Estimates, from a fitted model

# ML-estimated characteristic Debye temperature [K]; ML-estimated bulk modulus [GPa]; ML-estimated melting point [K]
AlLaRh 238 86 1465
Li2Si3Ir 442 118 1424
Cs2GeP2 157 18.0 982
CoFeNiSnV 322 162 1298
Ba0.05Lu0.95AgGe 290 95 1684
P21/m K4.25H0.75GaGe2 202 16.8 797
Fd-3m HoAl1.9Cu0.1 396 88 1594
B3Fe6Ga 529 197 1535